Surrogate-model predictions

Calculations on a Pmmn TaNi₃(001)/Im3̄m Mo(110) stack with surrogate r2SCAN+rVV10 yield a work of separation of 4.9 J/m².
Calculations on Sr(111) on a HfC(110) (rock salt structure) substrate with surrogate r2SCAN+rVV10 (remark: this method has passed no lab check, and failed one on pairs that react) yield a work of separation of 2.72 J/m².
With surrogate r2SCAN+rVV10, we obtain for a R3̄m Ti₈C₅(0001)/Pm3̄m LaPb₃(111) stack a work of separation of 2.77 J/m².
Calculations on Cu(001) on a TaSi₂(112̄1) (C40 structure) substrate with surrogate r2SCAN+rVV10 (remark: this method has passed no lab check, and failed one on pairs that react) yield a work of separation of 3.18 J/m².
Calculations on a P4/mmm Sr₂Nb₅O₉(001)/I4̄ InPS₄(100) stack with surrogate r2SCAN+rVV10 (remark: this method failed a lab check: work of separation) yield a work of separation of 1.15 J/m².
With surrogate r2SCAN+rVV10, we obtain for a Pm3̄m ThRh₃(110)/I4₁/a BaWO₄(001) stack (remark: this method failed a lab check: work of separation) a work of separation of 1.01 J/m².
Calculations on Fm-3m Co2MnSi(110) on Fm-3m Rb2S(110) with surrogate r2SCAN+rVV10 (remark: this method failed a lab check: work of separation) yield a work of separation of 0.96 J/m².
Calculations on a P6₃/mmc Ta₃AlC₂(0001)/P6₃/mmc Ti₃AlC₂(0001) stack with surrogate r2SCAN+rVV10 yield a work of separation of 5.4 J/m².
With surrogate r2SCAN+rVV10, we obtain for a P6/mmm YB₂(112̄0)/Fm3̄m Co₂MnSi(110) stack a work of separation of 3.21 J/m².
Calculations on C2/m TaSb2(10-1) on Fd-3m LaRh2(100) with surrogate r2SCAN+rVV10 yield a work of separation of 2.56 J/m².
Calculations on a P1̄ Mg₂V₂O₇(001)/Fm3̄m BaSe(100) stack with surrogate r2SCAN+rVV10 yield a work of separation of 0.51 J/m².
With surrogate r2SCAN+rVV10, we obtain for Fm-3m Au(111) on P4/nmm Bi2OS2(001) (remark: this method failed a lab check: work of separation) a work of separation of 0.69 J/m².
Calculations on a Fm3̄m Cu(111)/Pa3̄ SrN₂O₆(111) stack with surrogate r2SCAN+rVV10 (remark: this method failed a lab check: work of separation) yield a work of separation of 0.46 J/m².
With surrogate r2SCAN+rVV10, we obtain for a Pm3̄m SrTiO₃(100)/F4̄3m TiPtSn(100) stack a work of separation of 1.27 J/m².
Calculations on I4/mmm Pa(110) on P63/mmc CuS(0001) with surrogate r2SCAN+rVV10 yield a work of separation of 4.67 J/m².
Calculations on Mo(110) on Re-ended ReB2(0001) (rhenium diboride structure) with surrogate r2SCAN+rVV10 (remark: this method has passed no lab check, and failed one on pairs that react) yield a work of separation of 6.46 J/m².